Approximate values from a learned model for possibly hypothetical materials.

ML-DFT (r2SCAN) run on Cs2ZrAs2 (No. 132) finished: electronic part of the relative permittivity (ε_el) = 6.67
ML-r2SCAN+U run on Ba2MnPdO6 (R-3m) (remark: without LO-TO splitting) finished: highest phonon wavenumber at q = 0 (without LO–TO splitting) = 670 1/cm
ML-r2SCAN and HSE06 run on CuIn2O4 (No. 122) finished: electronic part of the relative permittivity (ε_el) = 4.39
ML-DFT (r2SCAN) run on NiLa2Cu (No. 123) finished: bulk modulus B_0 = 60 GPa
ML-DFT (r2SCAN) run on MgBeAlNbN4 (No. 7) finished: CBM effective mass = 1.35 m0
ML-r2SCAN+rVV10 run on 1L-TiS3/TaC(100) interface finished: unrelaxed interfacial cleavage energy = 0.99 J m⁻²
ML-r2SCAN+rVV10 with HSE06 band edges run on Fm-3m Co2MnSi(111) on 4H SiC(11-20), fit 2 (remark: this method failed a lab check) finished: n-type barrier height = 1.62 eV
ML-DFT (r2SCAN) run on (10-12) Sr2ZnO3 surface (No. 164) finished: ionisation energy = 3.82 eV
ML-DFT (r2SCAN) run on KCa4B6PO16 (No. 2) finished: bulk modulus B_0 = 85 GPa
ML-r2SCAN+rVV10 with HSE06 band edges run on hexagonal NbAu2(10-10)/cubic Si(110) interface (remark: this method failed a lab check) finished: n-type barrier height = 0.63 eV
ML-DFT (r2SCAN) run on Rb2YSc9Cs6N18 (No. 162) finished: estimated band gap = 0.17 eV
ML-DFT (r2SCAN) run on Cs2RbTlF4 (No. 10) finished: effective mass of a hole (m*_h) = 2.66 m0